Properties predicted by machine learning (not first-principles results)

With ML-r2SCAN meta-GGA, we obtain for Na3Ca4CuOF11 (C2/m) a r2SCAN-calculated ε<sub>inf</sub> of 2.21.